Surrogate-model predictions

{"formula": "tetragonal Ti4O5(101) on bcc Nb(110)", "xc": "estimated r²SCAN+rVV10", "work of separation [J/m²]": 3.48}
{"formula": "cubic TiC(100) on CsCl-type SmRh(110)", "xc": "estimated r²SCAN+rVV10", "work of separation [J/m²]": 2.54}
{"formula": "monoclinic Ga2Se3(010) on cubic InSb(100)", "xc": "estimated r²SCAN+rVV10", "work of separation [J/m²]": 0.48}
{"formula": "antiperovskite Ti3AlN(100) on tetragonal Fe2B(001)", "xc": "estimated r²SCAN+rVV10", "work of separation [J/m²]": 4.39}
{"formula": "loellingite FeAs2(010) on orthorhombic perovskite NaMgF3(010)", "xc": "estimated r²SCAN+rVV10", "work of separation [J/m²]": 0.46}
{"formula": "hexagonal MoSe2(0001) on cubic Mg3NF3(100)", "xc": "estimated r²SCAN+rVV10", "work of separation [J/m²]": 0.42}
{"formula": "cubic LaSn3(110) on cubic LaNi2(100)", "xc": "estimated r²SCAN+rVV10", "work of separation [J/m²]": 2.37}
{"formula": "hexagonal Mg(0001) on hexagonal AlN(0001)B", "xc": "estimated r²SCAN+rVV10", "remark": "this method failed a lab check: work of separation", "work of separation [J/m²]": 2.16}
{"formula": "cubic ZrMo2(110) on rock-salt NaI(110)", "xc": "estimated r²SCAN+rVV10", "remark": "this method failed a lab check: work of separation", "work of separation [J/m²]": 0.89}
{"formula": "hexagonal Nb2AlC(0001) on cubic Mo3Ge(100)", "xc": "estimated r²SCAN+rVV10", "work of separation [J/m²]": 4.55}
{"formula": "cubic FeNi3(111) on cubic CeO2(111)", "xc": "estimated r²SCAN+rVV10", "remark": "this method failed a lab check: work of separation", "work of separation [J/m²]": 1.98}
{"formula": "cubic TaC(100) on orthorhombic SrSnO3(001)", "xc": "estimated r²SCAN+rVV10", "remark": "this method failed a lab check: work of separation", "work of separation [J/m²]": 2.16}
{"formula": "Pm-3m HoMg(100) on Im-3m W(111)", "xc": "estimated r²SCAN+rVV10", "work of separation [J/m²]": 3.68}
{"formula": "tetragonal Zr2Ni(110) on B2 YAg(110)", "xc": "estimated r²SCAN+rVV10", "work of separation [J/m²]": 2.52}
{"formula": "cubic ScNiBi(100) on cubic Ge(100)", "xc": "estimated r²SCAN+rVV10", "work of separation [J/m²]": 1.81}
{"formula": "tetragonal CaHCl(001) on β-TeO3(01-12)", "xc": "estimated r²SCAN+rVV10", "work of separation [J/m²]": 0.57}